Read every value below as a machine-learned estimate of what the stated method would give, not as a calculation or measurement. Some random noise has been added.

Estimated HSE06 predicts the binding energy (energy released when two neutral defects form a neutral pair) for the first-neighbour pair formed by an interstitial Zr atom and a single Al interstitial in La2O3 to be about -0.5 eV.
We report the estimated HSE06 pair binding energy (energy of the isolated neutral defects minus that of the neutral pair) for the nearest-neighbour configuration of Co at a site normally held by Ga and Cl on the N sublattice in GaN as about 2.1 eV.
The estimated HSE06 value of the neutral-state binding energy for a complex of Cl at an interstitial site and P substituting for Te at nearest-neighbour separation in CdTe (F-43m) is 0.93 eV.
Result for one Ta atom in an interstitial position immediately neighbouring the Cu-on-Al substitution in Al2O3 (C2/m), estimated HSE06 level, defect-pair binding energy (all species neutral, positive for attraction): about 7.23 eV.
In the estimated HSE06 description of a defect pair in orthorhombic Si2N2O with Sr at a site normally held by N next to Mg on the Si sublattice, the binding energy (drop in energy from two distant neutral defects to one neutral pair) is 4.12 eV.
What does estimated HSE06 give for the neutral-pair binding energy of Li at an interstitial site directly beside the Ni-on-Zn substitution in zinc-blende ZnTe? 1.3 eV.
The estimated HSE06 result for the pair binding energy of Sn substituting for Cu immediately neighbouring the P-on-O substitution in cuprite Cu2O (remark: all defects neutral) is 0.9 eV.
Note that the estimated HSE06 pair binding strength (energy by which the neutral pair lies below its separate neutral constituents) for an interstitial Ru atom next to the Zn interstitial in fluorite CeO2 is 1.1 eV.
The short answer is that the estimated HSE06 pair dissociation energy (energy needed to split the neutral pair into isolated neutral defects) for the first-neighbour pair formed by a single Co interstitial and an interstitial Zr atom in SnO (P4/nmm) is 0.53 eV.
The neutral binding energy (referenced to the two isolated neutral defects, positive if pairing is favoured) for Sr occupying one La site directly beside Se at a site normally held by O in La2O3 (P-3m1), according to estimated HSE06, is 0.73 eV.
Density functional theory with estimated HSE06 puts the neutral-state binding energy for a defect pair in monoclinic HfO2 with Au at a site normally held by Hf next to the Hf vacancy at about 1.1 eV.
The estimated HSE06 number for the binding energy (neutral pair relative to its separate neutral parts, positive if bound) of Ca substituting for C and the Pt-on-C substitution on neighbouring sites in C is 3.08 eV.
